These calculated values have been blurred a little, so none is exact.

[approximate r2SCAN (VASP, relaxed)] The segregation energy from the bulk for As for Si in plane 2 (site 1, with 4 Si as neighbours) at a contact of amorphous Ti0.50Si0.50 on Si, sample 1 is -0.70 eV.
Question: For the B-doped a-Ti$_{0.50}$Si$_{0.50}$/Si contact (sample 7, dopant on Si site 11 in the film, coordination 7 Ti + 2 Si), what is the segregation energy from the bulk in approximate r2SCAN (VASP, relaxed, force limit: 0.012)? Answer: about -0.2 eV.
Turning to Sn substituting for Si in plane 5 (site 1, 4 Si neighbors) at the a-Ti$_{0.50}$Si$_{0.50}$/Si interface, sample 23, the approximate r2SCAN (VASP, relaxed) segregation energy from the bulk amounts to about 0.1 eV.
Next is the As-doped a-Ti$_{0.50}$Ge$_{0.50}$/Ge contact (sample 2, dopant on Ge site 7 in the film, coordination 4 Ti + 1 Ge), where approximate HSE06 + SOC puts the segregation energy from the bulk at about -1.48 eV.
Applied to the B-on-Si substitution with 1 Ti, 1 Ge and 3 Si neighbours at the a-Ti$_{0.50}$(Si,Ge)0.50-on-Si$_{0.5}$Ge$_{0.5}$ contact (layer 1, site 1, sample 18), approximate HSE06 + SOC gives the segregation energy from the bulk as about -0.8 eV.
Property: segregation energy from the bulk; system: B substituting for Si in plane 3 (site 2, 4 Si neighbors) at the a-Ti$_{0.50}$Si$_{0.50}$/Si interface, sample 26; approximate r2SCAN (Ansatz, unrelaxed) value: about -1.03 eV.
The segregation energy from the bulk for Se for Si in the film (site 9, with 5 Ti and 1 Si as neighbours) at a contact of amorphous Ti0.50Si0.50 on Si, sample 10, according to approximate HSE06 + SOC, is about -1.77 eV.
